Surrogate-model predictions

Q: What does surrogate r2SCAN give for S migration by the vacancy mechanism in ZnTe in F-43m (zinc-blende, on Te's site, paired with a vacancy of Te, charge +1)?
A: The migration barrier is 1.73 eV.

Q: What does ML-estimated HSE06 give for interstitially diffusing B [-1] in HfO2 in P21/c (monoclinic)?
A: The migration barrier is 1.82 eV.

Q: What does ML-estimated r2SCAN give for Fe hopping via vacancies in BeO in P63mc (wurtzite, on Be's site, paired with a vacancy of Be, charge -4)?
A: The activation energy for migration is 2.06 eV.

Q: What does ML-r2SCAN give for diffusing Si interstitials, q = +2 in β-Ga2O3?
A: The hopping barrier for long-range diffusion is 0.97 eV.

Q: What does surrogate HSE06 give for Si_i in the 0 charge state in GaSb (zinc-blende)?
A: The hopping barrier for long-range diffusion is 0.55 eV.

Task: estimate the estimated r2SCAN result for Co migration by the interstitial mechanism in SiC in F-43m (3C, charge +3).
Answer: migration barrier 3.27 eV

Task: estimate the estimated r2SCAN result for C_As with a neighbouring V_As, q = -2 in GaAs (zinc-blende).
Answer: migration barrier 2.58 eV

Q: What does ML-r2SCAN give for W_Y with a neighbouring V_Y with charge 0 in bixbyite Y2O3?
A: The migration energy is 3.31 eV.